Rough figures, taken from calculations and perturbed at random

An oxygen divacancy (VO–VO) in monoclinic zirconium dioxide was studied in approximate HSE, where its (+1/0) donor level above the valence band equals 4.19 eV.

The N-S pair (NO–SO) in zinc(II) oxide was studied in approximate HSE (remark: N_O–S_O can rearrange into a lower defect), where its complex binding energy (N$_\text{O}$[+2] + S$_\text{O}$[0] -> (N$_\text{O}$-S$_\text{O}$)[+2], positive if bound) equals 1.2 eV.

Diffusion of interstitial Mn in hafnium orthosilicate (space group #141) (zircon-type, charge state +3, unpaired electrons: 4) was studied in approximate HSE, where its E$_m$ along [0 0 1] equals 0.91 eV.

Within approximate HSE, the Si-vacancy pair (SiGe–VGe) in rutile germania (space group #136) (remark: the host may rearrange around Si_Ge–v_Ge(0); Si_Ge–v_Ge can rearrange into a lower defect; v_Ge(0) can rearrange into a lower defect; the host may rearrange around v_Ge(0); v_Ge can rearrange into a lower defect) is found to have a complex binding energy (neutral pair from neutral constituents, positive if bound) of -0.11 eV.

Within approximate HSE, a N monovacancy (VN) in aluminum nitride is found to have a (+3/+2) triple donor level above the valence band of 0.91 eV.

Within approximate HSE, the C-Mn pair (CN–MnGa) in gallium(III) nitride is found to have a complex binding energy (C$_\text{N}$[−1] + Mn$_\text{Ga}$[0] -> (C$_\text{N}$-Mn$_\text{Ga}$)[−1], positive if bound) of 0.42 eV.

Within approximate HSE, the As-Ga pair (AsSi–GaSi) in α-quartz silicon dioxide (space group #154) is found to have a complex binding energy (As$_\text{Si}$[+1] + Ga$_\text{Si}$[0] -> (As$_\text{Si}$-Ga$_\text{Si}$)[+1], positive if bound) of 0.56 eV.

Within approximate HSE, the Ca-vacancy pair (CaY–VY) in C-type yttria (remark: Ca_Y–v_Y(-4) may not be converged) is found to have a (−3/−4) transition level above the valence band of 2.28 eV.